Calculated results with some random noise added

We ran approximate HSE on a fluorine interstitial neighboring boron replacing silicon in α-quartz silicon dioxide (remark: B_Si–F_i can rearrange into a lower defect; F_i can rearrange into a lower defect) and found that its Eb (> 0 is attractive) for B_Si[-1] + Fᵢ[0] -> (B_Si-Fᵢ)[-1] is 0.57 eV.
When Te on P's site next to a vacancy of P in zinc-blende GaP (F-43m) is calculated with approximate HSE (remark: Te_P–v_P can rearrange into a lower defect), the (+2/0) level relative to the valence band maximum is 0.53 eV.
When carbon replacing oxygen neighboring carbon replacing aluminum in alpha-aluminum oxide is calculated with approximate HSE (remark: a level of C_Al–C_O may be missing), the (+3/0) level relative to the valence band maximum is 2.58 eV.
We ran approximate HSE on interstitial Ga in wurtzite GaN (P63mc) and found that its (+2/+1) level relative to the valence band maximum is 1.94 eV.
When N on Se's site next to a vacancy of Se in 2H-WSe2 (P63/mmc) is calculated with approximate HSE, the (0/-1) level relative to the valence band maximum is 0.79 eV.
When a hydrogen interstitial neighboring cadmium replacing indium in cubic indium(III) phosphide (F4̄3m, #216) is calculated with approximate HSE, the Eb (> 0 is attractive) for EF at the VBM is 0.66 eV.
When substitutional tellurium neighboring substitutional tin in silicon-I is calculated with approximate HSE, the Eb (> 0 is attractive) for Sn_Si[0] + Te_Si[0] -> (Sn_Si-Te_Si)[0] is -0.03 eV.
When silicon replacing arsenic neighboring magnesium replacing gallium in zincblende gallium(III) arsenide is calculated with approximate HSE, the Eb (> 0 is attractive) for Mg_Ga[-1] + Si_As[-1] + 2 h⁺ -> (Mg_Ga-Si_As)[0] is -0.16 eV.
When lithium replacing gallium neighboring chlorine replacing oxygen in β-gallium(III) oxide is calculated with approximate HSE (remark: the host may rearrange around Cl_O–Li_Ga(+2)), the Eb (> 0 is attractive) for Fermi level at the host's own trapped hole's level is 0.93 eV.
When Bi on Ge's site next to S on Ge's site in diamond-cubic Ge (Fd-3m) is calculated with approximate HSE, the Eb (> 0 is attractive) for Bi_Ge[+1] + S_Ge[0] -> (Bi_Ge-S_Ge)[+1] is 0.89 eV.
When zinc replacing indium neighboring silicon replacing indium in bixbyite indium(III) oxide (Ia3̄, #206) is calculated with approximate HSE, the Eb (> 0 is attractive) for Si_In[+1] + Zn_In[-1] -> (Si_In-Zn_In)[0] is 0.55 eV.
When a silicon vacancy defect neighboring oxygen replacing nitrogen in β-silicon nitride is calculated with approximate HSE (remark: the host may rearrange around O_N–v_Si(+1); the host may rearrange around O_N–v_Si(0); O_N–v_Si can rearrange into a lower defect), the (+1/0) level relative to the valence band maximum is -0.05 eV.
When a hydrogen interstitial neighboring a selenium vacancy defect in zincblende zinc(II) selenide is calculated with approximate HSE, the Eb (> 0 is attractive) for EF at midgap is 1.59 eV.
When a gallium vacancy defect neighboring nitrogen replacing oxygen in monoclinic IGZO (P2/m, #10) (an ordered alloy) is calculated with approximate HSE (remark: the host may rearrange around N_O–v_Ga(+1); the host may rearrange around v_Ga(0); v_Ga can rearrange into a lower defect), the Eb (> 0 is attractive) for N_O[+1] + Vac_Ga[0] -> (N_O-Vac_Ga)[+1] is 5.55 eV.
When titanium replacing silicon neighboring gallium replacing silicon in 4H-silicon carbide (P6₃mc, #186) is calculated with approximate HSE, the Eb (> 0 is attractive) for neutral pair from neutral constituents is 0.3 eV.
When Sc on Ti's site next to interstitial H in tetragonal SrTiO3 (I4/mcm) is calculated with approximate HSE (remark: sensitive to the host's soft mode; the perfect host can distort, which the reference lacks), the Eb (> 0 is attractive) for Sc_Ti[-1] + Hᵢ[+1] -> (Sc_Ti-Hᵢ)[0] is 0.09 eV.
We ran approximate r²SCAN on the ruthenium–vacancy pair moving on the titanium sublattice in rocksalt titanium mononitride (remark: The lowest form has the vacancy as far from the guest as the definition allows, so they may repel, and be kept together only by the definition) and found that its migration barrier for 3D percolation is 3.49 eV.
When In on Sn's site next to N on O's site in rutile SnO2 (P42/mnm) is calculated with approximate HSE, the Eb (> 0 is attractive) for In_Sn[-1] + N_O[0] -> (In_Sn-N_O)[-1] is -0.05 eV.
When migration of the boron interstitial in ordered ferroelectric Hf₀.₅Zr₀.₅O₂ (triply positive) is calculated with approximate r²SCAN, the migration barrier along [1 0 0] is 1.11 eV.
When N on O's site next to Sc on Mg's site in MgO (Fm-3m) is calculated with approximate HSE, the Eb (> 0 is attractive) for N_O[+1] + Sc_Mg[+1] -> (N_O-Sc_Mg)[+2] is -0.6 eV.
When migration of the hydrogen interstitial in rhombohedral LAO (singly positive) is calculated with approximate HSE, the migration barrier for 3D percolation is 0.05 eV.
When migration of the platinum interstitial in zircon-type hafnium orthosilicate (doubly positive) is calculated with approximate r²SCAN, the migration barrier along [0 0 1] is 1.27 eV.
When Ga on Zn's site next to N on O's site in wurtzite ZnO (P63mc) is calculated with approximate HSE, the (+1/0) level relative to the valence band maximum is 0.33 eV.
When migration of the arsenic interstitial in hexagonal boron nitride (singly positive, unpaired electrons: 2) is calculated with approximate HSE, the Em in the (0 0 1) plane is 0 eV.
We ran approximate HSE on Mg on Sc's site next to a vacancy of O in cubic Sc2O3 (Ia-3) and found that its (0/-1) level relative to the valence band maximum is 4.86 eV.
We ran approximate HSE on strontium replacing lanthanum neighboring hafnium replacing lanthanum in A-type lanthana (remark: a level of Hf_La(0) may be missing) and found that its Eb (> 0 is attractive) for Hf_La[0] + Sr_La[-1] -> (Hf_La-Sr_La)[-1] is 0.35 eV.